Surrogate-model predictions

[ML-estimated r2SCAN+rVV10] Im-3m Ta(110) on Pm-3m K3OI(110) (remark: this method failed a lab check: work of separation): work per unit area to separate the interface into two free surfaces = 0.33 J/m^2
[ML-estimated r2SCAN+rVV10] Pnma IrGe(011)/Pnma FeB(001): work per unit area to separate the interface into two free surfaces = 3.03 J/m^2
[ML-estimated r2SCAN+rVV10] R3̄m Cs₂O(0001)/R3̄m Ba₃Nb₂O₈(0001): work per unit area to separate the interface into two free surfaces = 0.35 J/m^2
[ML-estimated r2SCAN+rVV10] R3̄m CuRhO₂(101̄4)/I4/mmm Ba₂ZnN₂(110): work per unit area to separate the interface into two free surfaces = 1.54 J/m^2
[ML-estimated r2SCAN+rVV10] P6₃/mmc Be(0001)/P2₁/c Ag₂SiS₃(101̄) (remark: this method failed a lab check: work of separation): work per unit area to separate the interface into two free surfaces = 0.63 J/m^2
[ML-estimated r2SCAN+rVV10] Pb(111)/MoB₂(011̄2) stack (remark: this method has passed no lab check, and failed one on pairs that react): reversible work per unit area to separate the interface into two free surfaces = 1.98 J/m^2
[ML-estimated r2SCAN+rVV10] Cmcm LaRh(010) on I4/mcm Cr5B3(112): work per unit area to separate the interface into two free surfaces = 2.74 J/m^2
[ML-estimated r2SCAN+rVV10] Pm-3n Nb3Sn(111) on Pm-3n Nb3Te(111): work per unit area to separate the interface into two free surfaces = 4.48 J/m^2